Wherever a method is named below, the value is a machine-learned estimate of what it would give, not a calculation or measurement. Some random noise has been added.

In surrogate hybrid DFT (HSE06), the binding energy (positive if they attract) (between neutral defects) associated with a vacancy of Mo next to interstitial Fe in 2H-MoS2 (P63/mmc) is about 4.23 eV.
Using surrogate hybrid DFT (HSE06), we find that the E_bind for neutral pair from neutral constituents (positive = bound) for a complex of a Pt atom occupying an Al lattice site and a Bi atom occupying an O lattice site (Pt_Al–Bi_O) in alpha-aluminum(III) oxide (R-3c) is 1.7 eV.
With exchange and correlation described by surrogate hybrid DFT (HSE06), the binding energy (positive if they attract) (between neutral defects) for N on As's site next to W on Al's site in zinc-blende AlAs (F-43m) is 0.5 eV.
The surrogate hybrid DFT (HSE06) value of the association energy for neutral pair from neutral constituents (positive = bound) for Re replacing Ga complexed with Te replacing N in wurtzite gallium(III) nitride (P63mc) is 1.5 eV.
For a system consisting of a vacancy of N next to interstitial Pd in beta-Si3N4 (P63/m), the surrogate hybrid DFT (HSE06) pair binding energy for neutral pair from neutral constituents (isolated defects minus complex) is 4.6 eV.
If you need the binding energy (positive if they attract) (between neutral defects) for a defect pair of P at the Sc position and Sb at the O position in cubic scandium sesquioxide, surrogate hybrid DFT (HSE06) gives about 4.4 eV.
At the surrogate hybrid DFT (HSE06) level, the binding energy (positive if they attract) (between neutral defects) for V_N–Pd_B in hexagonal boron nitride is about 5.29 eV.
